Estimates, from a fitted model

For each compound: ML-estimated band-gap energy [eV]; ML-estimated static relative permittivity; ML-estimated Young modulus [GPa]
Zn₀.₂₇Ga₀.₇P₀.₇₃S₀.₃, 2.34, 10.7, 122
Er2Re3O12, 1.41, 11.0, 97
Sm3InO6, 4.34, 13.8, 152
AuSi₃As₃, 1.07, 16.8, 76
EuBa2Bi2, 0.46, 18.1, 41.0
BaMg₂S₃, 3.93, 12.1, 81
Cd₅B₂.₉₁Bi₀.₀₉ClO₉, 3.30, 11.0, 84
YNi₀.₈Co₀.₂Sb, 0.21, 20.0, 137
CsBiTe₂, 0.54, 32.6, 36.6
NaYb₀.₂₅Pr₀.₇₅S₂, 2.43, 14.2, 69
Cs₃Al₃PdSe₇, 1.90, 7.6, 21.7
CaGa₄S₇, 3.50, 11.4, 57
CdZrO₀.₁₉S₂.₈₁, 2.06, 28.9, 72
Fe₀.₈₅Cd₀.₁₅Te, 0.59, 18.2, 46.9
Yb0.4Au0.6H6C3O9, 3.23, 5.1, 29.7
Mn3TlF7, 5.93, 9.9, 70
SnSb2O3F2, 3.15, 21.2, 52
ZnY2Se4, 1.81, 12.7, 64
Sr₄NbRu₃O₁₂, 0.55, 34.5, 154
TlScP₂S₆, 2.35, 11.8, 31.3
Rb₀.₉₂K₀.₀₈GdS₂, 3.79, 11.2, 65
V₀.₉₁Cr₀.₀₉O₂, 0.90, 19.3, 149
Ca₂MnP₂O₇, 5.04, 9.5, 95
S0.2PbSe0.8, 0.24, 241, 68
CuSbPbTe₁.₁₇Se₁.₈₃, 0.52, 48.7, 43.2
BaAgBiS3, 1.42, 31.8, 55
P2₁ RbDyGeS₄, 3.14, 10.4, 37.5
Sr₀.₂₅Ba₀.₇₅BiSe₃, 0.78, 54, 49.9
In₀.₂Ga₁.₈O₃, 4.64, 11.3, 206
NaGa₂CuO₄, 2.54, 9.0, 131
GeSbGaTe4, 0.54, 86, 46.7
SrLu₂O₄, 5.36, 18.3, 177